Machine-learning estimates, not calculations

silicon carbide (No. 186), interstitial O (Oᵢ) diffusion, 4H, +2 charge state by ML-estimated HSE06 → migration barrier 3.09 eV